Estimates, from a fitted model

ML-estimated melting temperature [K]
Ba3CdIn2P4Se17 = 1100
ICCl = 380
Cs2NaCl3 = 820
Ti5Os3 = 2300
Cd41Rh8 = 870
Na2SrLi5AlN4 = 1200
RbNi5 = 1400
AlAu = 1200
Pr2Ti2O7 = 2000
ZnGeSb2 = 770
RhO = 1600
Al7C3 = 1900
TeBr = 480
Li3Be2Al3F16 = 930
Dy2Ti2Se7 = 1500
R-3m Bi0.96As0.04 = 530
Sr3PbCO7 = 1600
Fe2SnF10 = 860
Zn4LiW2N7 = 1500
HoGaO3 = 2100
NaGe3 = 670
EuCo2Cu3Au9 = 1200
Rb2BaSi5O12 = 1400
RbP3 = 790
Sn4Te3Pb = 770
Tl4Pt = 660
Rb2WI6 = 800
CaRh2As2 = 1500
Ca3La2Te4O15 = 1500
MgCr2 = 1400
AlCu(PS3)2 = 900
SnCl4 = 290